Estimated by a model fitted to DFT

A sodium interstitial beside calcium replacing a titanium atom in anatase TiO2 (space group I41/amd) was studied in surrogate HSE06, where its binding energy with the Fermi level at mid-gap equals 0.25 eV.
Arsenic at an aluminum site next to a La_Al substitution in α-Al2O3 (space group R-3c) was studied in ML-estimated HSE06, where its binding energy of the +3 complex equals -0.17 eV.
Te at a site normally held by As directly beside Zr at a site normally held by Ga in zinc-blende GaAs was studied in ML-predicted HSE06, where its fixed-charge binding energy (q = +2) equals -0.34 eV.
The nearest-neighbour configuration of Zn on the Ga sublattice and one Nb atom in place of a host In atom in InGaZnO4 (space group P2/m) (an ordered alloy) was studied in ML-estimated HSE06, where its binding energy (positive if they attract) (Nb_In(+2) + Zn_Ga(0) → Nb_In–Zn_Ga(+2)) equals 0.14 eV.
An extra, interstitial Ni atom beside Hf at a B site in hexagonal BN was studied in surrogate HSE06, where its complex binding energy for total charge +1 equals 1.02 eV.
Within ML-HSE06, Y on Ge's site next to interstitial Ni in quartz-type GeO2 is found to have a binding energy (positive if they attract) (Y_Ge(-1) + Ni_i(+2) → Y_Ge–Ni_i(+1)) of 2.41 eV.
Within ML-estimated HSE06, a H_i interstitial beside interstitial Cu in diamond (C) is found to have a charge-conserving binding energy for Cu_i(0) + H_i(0) → Cu_i–H_i(0) of 2.52 eV.
Within ML-estimated HSE06, a single F interstitial immediately neighbouring an extra C atom between lattice sites in HfO2 (space group Pca21) is found to have a binding energy (attraction positive) for C_i(0) + F_i(-1) → C_i–F_i(-1) of 0.5 eV.
Within surrogate HSE06, La occupying one Zr site in the first coordination shell of Ti on the Zr sublattice in Hf0.5Zr0.5O2 in hafnia's polar orthorhombic form, with Hf and Zr in alternate (001) planes is found to have a charge-conserving binding energy for La_Zr(0) + Ti_Zr(+1) → La_Zr–Ti_Zr(+1) of 0.44 eV.
A single Ag atom replacing Si in the first coordination shell of P on the Si sublattice in silicon was studied in ML-predicted HSE06, where its binding energy for E_F pinned at the conduction band's bottom equals 1.43 eV.
Sc occupying one Si site directly beside the Li interstitial in 4H-SiC (space group P63mc) was studied in estimated HSE06, where its binding energy for all-neutral constituents equals 3.66 eV.
Within surrogate HSE06, the nearest-neighbour configuration of the V_Ge defect and the Ag-on-Ge substitution in SiGe, ordered as zinc blende (the real alloy is random) is found to have a binding energy (positive if they attract) (Fermi level at mid-gap) of 1.58 eV.
The nearest-neighbour configuration of the Sn vacancy and the W-on-Sn substitution in α-SnO was studied in surrogate HSE06, where its reaction energy gain for W_Sn(+2) + v_Sn(-2) → W_Sn–v_Sn(0) equals 1.24 eV.
Within ML-predicted HSE06, the Te-on-Ge substitution and a single O interstitial on neighbouring sites in germanium is found to have a binding energy evaluated at the valence band's top of 0.11 eV.
Be on the Cd site next to a Mo atom occupying a Cd site in zinc-blende CdTe was studied in ML-estimated HSE06, where its neutral-state association energy equals 0.04 eV.
Within ML-HSE06, a nearest-neighbor pair of substitutional S on the O sublattice and a P_O substitution in cubic In2O3 is found to have an association energy for P_O(+3) + S_O(0) → P_O–S_O(+3) of 0.77 eV.
F occupying one O site as a nearest neighbour of the Mn_Sc substitutional defect in cubic Sc2O3 was studied in ML-HSE06, where its binding energy of the complex formed via F_O(+1) + Mn_Sc(+1) → F_O–Mn_Sc(+2) equals -0.18 eV.
Within ML-estimated HSE06, zinc at a tin site beside calcium in place of one tin atom in rutile SnO2 (space group P42/mnm) is found to have a binding energy (positive if they attract) (Ca_Sn(-1) + Zn_Sn(0) → Ca_Sn–Zn_Sn(-1)) of 1.39 eV.
Within ML-predicted HSE06, a complex of a C_Si substitution and a Li atom at an interstitial site in α-quartz SiO2 is found to have a defect-pair binding energy for C_Si(0) + Li_i(-1) → C_Si–Li_i(-1) of 2.17 eV.
Within ML-predicted HSE06, a single Nb atom replacing Ga directly beside the H_i defect in wurtzite GaN (space group P63mc) is found to have a binding energy with the Fermi level at mid-gap of -0.54 eV.
Within estimated HSE06, a nearest-neighbor pair of substitutional Ni on the Cu sublattice and Cl at an O site in Cu2O (space group Pn-3m) is found to have a binding energy (positive if they attract) (Fermi level at mid-gap) of 0.45 eV.
Within ML-HSE06, silicon on the nitrogen site next to a sodium interstitial in beta-Si3N4 is found to have a binding energy, neutral complex from neutral partners of 3.45 eV.
As in place of one O atom paired with an In atom occupying a Ga site in β-Ga2O3 was studied in ML-HSE06, where its charge-neutral pair binding energy equals -0.05 eV.
Within ML-estimated HSE06, the Re_Mo-Ti_Mo complex in bulk 2H-MoS2 is found to have a pair binding energy (Re_Mo(+1) + Ti_Mo(-2) → Re_Mo–Ti_Mo(-1)) of 0.84 eV.